Estimates for ideal, clean interfaces

* P6222 TaGe2(10-10) on R-3m PtTe(0001): ML-predicted r2SCAN+rVV10 work of separation per unit area 1.41 J/m^2
* TaNi₃(100) (Pmmn) on a MgGeN₂(100) (Pna2₁) substrate: ML-predicted r2SCAN+rVV10 (remark: this method failed a lab check: work of separation) work of separation per unit area 3.1 J/m^2
* LaMg₃(110) (Fm-3m) on a CoSi₂(110) (Fm-3m) substrate: ML-predicted r2SCAN+rVV10 work of separation per unit area 3.1 J/m^2
* LiO(10-10) (P6₃/mmc) on a SrMg₂N₂(0001) (P-3m1) substrate: ML-predicted r2SCAN+rVV10 work of separation per unit area 1.01 J/m^2
* I4122 CdAs2(100) on P3221 SiO2(10-10): ML-predicted r2SCAN+rVV10 work of separation per unit area 1.3 J/m^2
* Ta₃B₂(110) (P4/mbm) on a HfB₂(10-11) (P6/mmm) substrate: ML-predicted r2SCAN+rVV10 work of separation per unit area 5.07 J/m^2
* Fm-3m YB12(111) on R-3c LaAlO3(0001): ML-predicted r2SCAN+rVV10 (remark: this method failed a lab check: work of separation) work of separation per unit area 1.28 J/m^2
* V₃Si(100) (Pm-3n) on a ScAuSn(110) (F-43m) substrate: ML-predicted r2SCAN+rVV10 (remark: this method failed a lab check: work of separation) work of separation per unit area 2.86 J/m^2
* Er(0001) (P6₃/mmc) on a PbI₂(0001) (P6₃mc) [4H polytype] substrate: ML-predicted r2SCAN+rVV10 (remark: this method failed a lab check: work of separation) work of separation per unit area 1.43 J/m^2
* NbIr₃(111) (Pm-3m) on a SrAg₅(11-21) (P6/mmm) substrate: ML-predicted r2SCAN+rVV10 work of separation per unit area 2.77 J/m^2
* V₂C(010) (Pbcn) on a Ge(110) (Fd-3m) substrate: ML-predicted r2SCAN+rVV10 (remark: this method failed a lab check: work of separation) work of separation per unit area 3.33 J/m^2
* P6/mmm NbB2(10-11) on Fm-3m KH(100): ML-predicted r2SCAN+rVV10 (remark: this method failed a lab check: work of separation) work of separation per unit area 0.8 J/m^2
* P63/mmc Mg(10-11) on Fd-3m LiZn(111): ML-predicted r2SCAN+rVV10 work of separation per unit area 1.18 J/m^2
* Pm-3n Mo3Si(111) on Pm-3m SrMg(111): ML-predicted r2SCAN+rVV10 work of separation per unit area 2.45 J/m^2
* Hf₂Si(211) (I4/mcm) on a CaZn₂P₂(0001) (P-3m1) substrate: ML-predicted r2SCAN+rVV10 (remark: this method failed a lab check: work of separation) work of separation per unit area 1.94 J/m^2
* W(110) (Im-3m) on a SrPd₅(10-10) (P6/mmm) substrate: ML-predicted r2SCAN+rVV10 work of separation per unit area 4.55 J/m^2